Estimates, from a fitted model

# ML-estimated index of refraction; ML-estimated forbidden gap [eV]
SiPdO3 | 2.0, 2.7
KBeRh3F12 | 1.7, 2.7
NH3.99Cl0.01F | 1.4, 8.0
EuDy2BeO5 | 2.0, 2.8
HgBiSe2Br | 3.3, 1.5
Cd2SiS4 | 2.3, 3.1
NH4Cd0.85Eu0.15Cl3 | 1.7, 3.6
MnNd2PdO5 | 2.4, 1.4
CuGa0.9In0.1Se2 | 2.9, 1.6
ZnSe4Pb5Cl4O12 | 2.1, 3.6
BeAlGeO4(OH) | 1.7, 6.4
SiN1.94H0.06 (space group No. 205) | 2.2, 6.2
Ca0.405Cd0.252Sr0.084Ba0.259F2 (space group No. 225) | 1.5, 7.9
TiFe2S2O9 | 1.8, 2.4
RbPtBr3 | 2.0, 2.0
NaF2BrO2 | 1.5, 5.1